Estimated by a model fitted to DFT

ML-estimated r2SCAN+rVV10 predicts that P42/mnm MgF2(101) on C2/c CaGa4O7(100) has a work of separation of 1.4 J/m². ML-estimated r2SCAN+rVV10 predicts that ScSb(100) (Fm3̄m) grown on Fe(100) (Im3̄m) has a work of separation of 3.3 J/m².